To the reader: each result here is what a machine-learned model estimates the named functional would give, not a calculation or measurement. Some random noise has been added.

Here the stepwise interstitial binding energy for the B2V cluster in germanium after capturing an interstitial B atom (remark: all defects neutral) is given by estimated HSE06 as 5.3 eV.
What does estimated HSE06 give for the pair stabilization energy (energy saved by combining two neutral defects into a neutral complex) of Ca at a site normally held by Ge and a single Zn interstitial in adjacent positions in the SiGe lattice? 3.1 eV.
With estimated HSE06, the neutral-state binding energy for a single Cr atom replacing Si paired with interstitial Mn at nearest-neighbour distance in SiGe, ordered as zinc blende (the real alloy is random) is about 2.22 eV.
Property: binding energy (neutral pair relative to its separate neutral parts, positive if bound); system: Li occupying one Ge site in the first coordination shell of Sr on a host lattice site in germanium; estimated HSE06 value: about 2.5 eV.
Entry for Cd on the Si sublattice next to Cu substituting for Si in silicon: estimated HSE06 pair binding energy (neutral charge states, negative if unbound) = about 1.7 eV.
